Estimated by a model fitted to DFT

* HfSiS(001) [P4/nmm]/LiTl(110) [Pm3̄m] stack: ML-r2SCAN+rVV10 separation work 0.66 J/m²
* Ti₅Al₂C₃(0001) [R3̄m]/Ag(111) [Fm3̄m] stack: ML-r2SCAN+rVV10 separation work 3.26 J/m²
* PtGe(101) [Pnma]/YPd₃(110) [Pm3̄m] stack: ML-r2SCAN+rVV10 separation work 2.93 J/m²
* YOF(0001) [R3̄m]/AlAsO₄(0001) [P3₁21] stack: ML-r2SCAN+rVV10 separation work 0.91 J/m²
* Ni₃Ge(100) [Pm3̄m]/Ta₂B(001) [I4/mcm] stack: ML-r2SCAN+rVV10 separation work 6.08 J/m²
* BaH₂(100) [Pnma]/LiBr(110) [Fm3̄m] stack: ML-r2SCAN+rVV10 separation work 0.61 J/m²
* Cu₃Al(001) [Pmmn]/CuI(101̄0) [P6₃mc] stack: ML-r2SCAN+rVV10 (remark: this method failed a lab check: work of separation) separation work 1.1 J/m²
* AgLaOS(102) [P4/nmm]/BaSnO₃(110) [Pm3̄m] stack: ML-r2SCAN+rVV10 separation work 1.25 J/m²
* NbIr(100) [P4/mmm]/Sr₂Ta₂O₇(010) [Cmcm] stack: ML-r2SCAN+rVV10 (remark: this method failed a lab check: work of separation) separation work 2.28 J/m²
* AuZn(100) [Pm3̄m]/YGe(111) [Cmcm] stack: ML-r2SCAN+rVV10 separation work 2.1 J/m²
* KBr(100) [Fm3̄m]/Lu₂Ti₂O₇(100) [Fd3̄m] stack: ML-r2SCAN+rVV10 separation work 0.5 J/m²
* PdGa(110) [P2₁3]/Ag(111) [Fm3̄m] stack: ML-r2SCAN+rVV10 separation work 2.13 J/m²
* Pm-3m YbHg(100) on Pnma GdGaO3(100): ML-r2SCAN+rVV10 (remark: this method failed a lab check: work of separation) separation work 1.63 J/m²
* Au(001) on top of ZrSiO₄(100): ML-r2SCAN+rVV10 (remark: this method failed a lab check: a work of adhesion's change between two substrates) ideal work of separation (W_sep) 0.71 J/m²
* YPd₃(100) [Pm3̄m]/Ga(111) [Cmce] stack: ML-r2SCAN+rVV10 separation work 3.43 J/m²
* P4/mmm CoPt(001) on Pm-3m TiRe(110): ML-r2SCAN+rVV10 separation work 5.18 J/m²